Estimates, from a fitted model

compound | ML-estimated band gap [eV]
Se2Cl = 2.1
Sb5Al0.98In0.02Ga4 = 0.9
Ti0.05Si2.95N4 = 4.8
Ba2CoAg2(SO)2 = 1.7
Si2SnH2S2N2Cl2 = 3.4
Cd3In6GeSeS12 = 2.3
BaSc2Se4 = 1.7
SiO1.8S0.2 [P3121] = 7.3
Ba2SnTe2S2 = 1.5
Sr2PbS4 [P21/m] = 1.7
BaPdO2 = 1.7
Mn0.9Fe0.1O = 3.4
MgAs2O = 1.4
Ba3Ho0.4Er1.6P4S16 = 3.3
Sr4Nb2(Se2O7)3 [Fdd2, #43] = 3.7
V2Cd2CuTe8 = 0.31